Surrogate-model predictions

Within ML-predicted HSE06, the nearest-neighbour pair of Si occupying one Zr site and an extra K atom between lattice sites in monoclinic ZrO2 (remark: shallow levels aren't counted) is found to have a thermodynamic charge transition level (+1/0) from the valence band of 4.6 eV.
Zr_Y bound to a nearest-neighbour Y vacancy carrying total charge -2 in YOF (R-3m) (rhombohedral) was studied in ML-HSE06, where its activation energy for migration equals 3.29 eV.
The Ca_Ga-Sc_Ga pair in wurtzite GaN was studied in ML-predicted HSE06, where its binding energy associated with Ca_Ga(0) + Sc_Ga(0) → Ca_Ga–Sc_Ga(0) equals 0.03 eV.
Within estimated HSE06, a complex of a Be atom occupying a Hf site and Y in place of one Hf atom in monoclinic HfO2 is found to have a binding energy (positive if they attract) (Fermi level at the conduction band's bottom) of -0.08 eV.
Within ML-estimated HSE06, the Be_Zn-F_O complex in InGaZnO4 (P2/m) (an ordered alloy) is found to have an energy released by the reaction Be_Zn(0) + F_O(+1) → Be_Zn–F_O(+1) of 0.3 eV.
S in interstitial configuration in the +1 charge state in ZnTe (zinc-blende) was studied in ML-estimated HSE06, where its energy barrier for diffusion (excluding formation) equals 0.92 eV.
Within ML-HSE06, the O vacancy as a nearest neighbour of the Ta-on-Si substitution in HfSiO4 (I41/amd) is found to have a charge-conserving binding energy for Ta_Si(-1) + v_O(-1) → Ta_Si–v_O(-2) of 2.76 eV.
Within ML-estimated HSE06, the Na_W substitutional defect next to the Sn-on-W substitution in bulk 2H-WS2 is found to have a binding energy (positive if they attract) (Na_W(-1) + Sn_W(-2) → Na_W–Sn_W(-3)) of 0.05 eV.
O at a site normally held by C adjacent to Y occupying one C site in 4H-SiC was studied in ML-predicted HSE06, where its binding energy associated with O_C(0) + Y_C(-1) → O_C–Y_C(-1) equals 1.67 eV.
Within ML-HSE06, a nearest-neighbor pair of a Fe_i interstitial and N at a Si site in c-Si (remark: shallow levels aren't counted) is found to have a 0/-1 level, VBM-referenced of 1.1 eV.
Lu on the C sublattice and Cl at an interstitial site side by side in C (Fd-3m) was studied in surrogate HSE06 (remark: shallow levels aren't counted), where its thermodynamic +1/0 level above the valence band equals 1.88 eV.
Within ML-estimated HSE06, a single Cd atom replacing Al as a nearest neighbour of substitutional Ta on the Al site in zinc-blende AlAs (F-43m) is found to have a neutral complex dissociation energy of 1.79 eV.
Within estimated HSE06, the Ge_Si-Te_O complex in α-quartz SiO2 (P3221) is found to have a binding energy for Ge_Si(0) + Te_O(+1) → Ge_Si–Te_O(+1) of 0.74 eV.
Within surrogate HSE06, a complex of a molybdenum atom occupying an aluminum site and a vacant aluminum site in rhombohedral LaAlO3 (remark: shallow levels aren't counted) is found to have a -2/-3 thermodynamic level (from VBM) of 4.44 eV.
A defect pair of an aluminum-for-cerium substitution and an interstitial vanadium atom in ceria (CeO$_{2}$) (Fm-3m, no. 225) was studied in surrogate HSE06 hybrid DFT, where its pair binding energy for Al$_{\mathrm{Ce}}^{-1}$ + vanadium$_{\mathrm{i}}^{+3}$ ⇌ (Al$_{\mathrm{Ce}}$-vanadium$_{\mathrm{i}}$)$^{+2}$ (energy cost of separating the pair) equals 1.77 eV.
An interstitial N atom in the first coordination shell of an extra Ni atom between lattice sites in Ge-I was studied in estimated HSE06, where its reaction energy gain for N_i(+1) + Ni_i(0) → N_i–Ni_i(+1) equals 0.64 eV.
Within surrogate HSE06, the nearest-neighbour pair of one Ga atom in place of a host P atom and one Sr atom in place of a host In atom in zinc-blende InP (F-43m) is found to have a complex binding energy, Ga_P(-1) + Sr_In(-1) → Ga_P–Sr_In(-2) of -0.23 eV.
A nearest-neighbor pair of interstitial Fe and Si replacing an As atom in zinc-blende GaAs was studied in ML-predicted HSE06, where its binding energy (attraction positive) for Si_As(-1) + Fe_i(+1) → Si_As–Fe_i(0) equals 0.52 eV.
Within surrogate r2SCAN, the +4 state of C on interstitial sites in Cu2O (cuprite) is found to have an energy barrier for diffusion (excluding formation) of 1.16 eV.
C occupying one Ge site next to As substituting for Si in SiGe, ordered as zinc blende (the real alloy is random) was studied in ML-predicted HSE06, where its complex binding energy for total charge 0 equals 0.16 eV.
The interstitial Ge atom, q = +4 in rutile SnO2 was studied in estimated r2SCAN, where its activation energy for migration equals 0.5 eV.
The Cu interstitial as a nearest neighbour of Si substituting for B in h-BN (P63/mmc) was studied in ML-estimated HSE06 (remark: shallow levels aren't counted), where its +2/+1 level below the conduction band minimum equals 3.39 eV.
Germanium in place of one zinc atom next to a zinc vacancy in wurtzite ZnO (P63mc) was studied in ML-estimated HSE06 (remark: shallow levels aren't counted), where its E(+1/0) − E_VBM equals 0.44 eV.
Mobile interstitial Ru [+1] in Si2N2O (Cmc21) (orthorhombic) was studied in estimated r2SCAN, where its diffusion barrier equals 0.65 eV.
Within surrogate HSE06, interstitial Ni immediately neighbouring Hf substituting for Zn in zinc-blende ZnS (F-43m) (remark: shallow levels aren't counted) is found to have a ε(+1/0) above the valence band maximum of 2.49 eV.
Within ML-HSE06, As on Al's site next to Cl on O's site in sapphire (Al2O3) (remark: shallow levels aren't counted) is found to have a E(-1/-2) − E_VBM of 7.37 eV.
Within ML-estimated HSE06, Sn substituting for In next to Na occupying one In site in bixbyite In2O3 (Ia-3) is found to have a binding energy (positive if they attract) (Na_In(0) + Sn_In(+1) → Na_In–Sn_In(+1)) of 0.3 eV.
Interstitial W atoms with charge +4 in CdTe (zinc-blende) was studied in ML-r2SCAN, where its rate-limiting migration barrier equals 1.42 eV.
Interstitial Cr next to interstitial Na in bulk 2H-MoS2 was studied in estimated HSE06 (remark: shallow levels aren't counted), where its +2/+1 thermodynamic level below the CBM equals 0.57 eV.
Within surrogate HSE06, Sn replacing a Ga atom paired with Sr in place of one Ga atom in β-Ga2O3 (C2/m) (remark: shallow levels aren't counted) is found to have a +1/0 level relative to the VBM of 0.62 eV.
Within ML-r2SCAN, Ga-site K with an adjacent Ga vacancy, q = -5 in GaP (zinc-blende) is found to have a long-range migration barrier of 2.34 eV.